- Ca2ScRhO6 [#14]: ML-r²SCAN θ_D 606 K